compound, space group, case, functional, remark, result
Pb5As3O9Cl, P63/m, -, ML-r²SCAN, -, electron effective mass 0.73 electron masses
monoclinic ZnGa2Te2S2, "C2, monoclinic", (1 0 0)-oriented surface, ML-r²SCAN, -, ionization energy 5.74 eV
hexagonal Zr2InC, "P63/mmc, hexagonal", -, "ML-r2SCAN, quasi-harmonic to first order", -, mean linear thermal expansion at 300 K by r2SCAN 7.1 10⁻⁶/K
amorphous BaSiO3 on monolayer MoTe2, -, -, ML-r2SCAN with hybrid band edges, a learned potential made the glass; this method failed a lab check, electron barrier 2.88 eV
"YLuO3/sodium antimonate heterojunction, coherently strained to (001)-oriented YLuO3", -, -, an ML model of a dielectric-dependent hybrid with spin–orbit coupling, this method failed a lab check, electron barrier from the first layer into the second -4.04 eV
Fm-3m Ir(110) on F-43m AlP(110), -, -, ML-r2SCAN+rVV10, this method failed a lab check, work of separation 3.88 J/m²
Fm-3m zirconia(110)/Pm-3m potassium magnesium hydride (110) interface, -, -, ML-r2SCAN+rVV10 with HSE06 band edges, -, valence offset (film less substrate) -1.45 eV
Cmcm ZrTe5(021) on R-3m LaCuO2(01-12), -, -, ML-r2SCAN+rVV10, this method failed a lab check, work of separation 0.43 J/m²
monoclinic Sb8H8Cl2CoN4S2, "C2/c, monoclinic", -, ML-r2SCAN+rVV10, -, formation energy -0.30 eV per atom
tetragonal Cd14Ga7Si3Ag7S32, "I-42m, tetragonal", -, ML-r²SCAN, without LO-TO splitting, highest zone-center phonon 470 cm⁻¹
Fd-3m YRh2(111) on R-3m CuGaO2(01-12), -, -, ML-r2SCAN+rVV10 with HSE06 band edges, this method failed a lab check, electron barrier 0.69 eV
cubic Ru4Co8GaSi3, "Pm-3m, cubic", -, ML-r²SCAN, -, bulk modulus 244 GPa